Estimated by a model fitted to DFT

[ML-predicted r2SCAN+rVV10] SrAu₂O₄(100) (I4₁/a) with a Pt(100) (Fm3̄m) overlayer (remark: this method failed a lab check: work of separation): work of separation = 2.5 J/m^2
[ML-predicted r2SCAN+rVV10] W₂C(101) (Pbcn) with a CoGa(111) (Pm3̄m) overlayer: work of separation = 5 J/m^2
[ML-predicted r2SCAN+rVV10] ZnSnP₂(100) (I4̄2d) with a SrHfO₃(010) (Pnma) overlayer: work of separation = 0.6 J/m^2
[ML-predicted r2SCAN+rVV10] ScNbO₄(110) (P2/c) with a LiB₃O₅(100) (Pna2₁) overlayer: work of separation = 1.3 J/m^2
[ML-predicted r2SCAN+rVV10] AlAs(100) (F4̄3m) with a HfN(100) (Fm3̄m) overlayer (remark: this method failed a lab check: work of separation): work of separation = 1.7 J/m^2
[ML-predicted r2SCAN+rVV10] ZnAl₂O₄(100) (Fd3̄m) with a Ca(110) (Fm3̄m) overlayer (remark: this method failed a lab check: work of separation): work of separation = 3.4 J/m^2
[ML-predicted r2SCAN+rVV10] C40-structured TaSi₂(101̄1)–Zn(0001) interface (remark: this method has passed no lab check, and failed one on pairs that react): work of separation = 2.1 J/m^2
[ML-predicted r2SCAN+rVV10] LaPd₃(110) (Pm3̄m) with a Cu₃Au(110) (Pm3̄m) overlayer: work of separation = 3 J/m^2
[ML-predicted r2SCAN+rVV10] Pmmn CuTe(001) on I4/mmm Ba2ZrO4(001) (remark: this method failed a lab check: work of separation): work of separation = 0.4 J/m^2
[ML-predicted r2SCAN+rVV10] P21/m Zn3Mo2O9(001) on I41/a SrZnF4(112): work of separation = 1.1 J/m^2
[ML-predicted r2SCAN+rVV10] Cmcm TiSi2(010) on P2/c ScNbO4(110) (remark: this method failed a lab check: work of separation): work of separation = 1.6 J/m^2